Values estimated by a neural network for materials that may not exist (not simulated directly).

tetragonal ZrCaN2(100) (No. 141), from the bulk band edges | ML-DFT (r2SCAN) | valence band maximum below the vacuum level: 3.39 eV